These calculated values have been blurred a little, so none is exact

## monoclinic HfO2 (P21/c), interstitial H next to interstitial N
approximate HSE06 results
remark: H_i–N_i(-2) can rearrange into a lower defect; the host may rearrange around H_i–N_i(-2); H_i–N_i can rearrange into a lower defect; N_i(-3) can rearrange into a lower defect; the host may rearrange around N_i(-3); N_i can rearrange into a lower defect
pair binding energy for Hᵢ⁺¹ + Nᵢ⁻³ → (Hᵢ–Nᵢ)⁻² (positive if bound): 1.82 eV

## 4H-SiC (P63mc), Ge on Si's site next to interstitial F
approximate HSE06 results
pair binding energy for Ge_Si⁰ + Fᵢ⁺¹ → (Ge_Si–Fᵢ)⁺¹ (positive if bound): -0.57 eV